{"compound": "Ba2CaS3", "space_group": "Immm", "method": "ML-r2SCAN+rVV10 shifted to the HSE06 gap", "ideal solar cell efficiency η (thickness L = 0.5 μm, direct absorption) [%]": 1.8}
{"compound": "Mn3ZrO6", "space_group": "P1", "method": "ML-r2SCAN+U", "fractional change in magnetic moment per fractional change in volume": 0.21}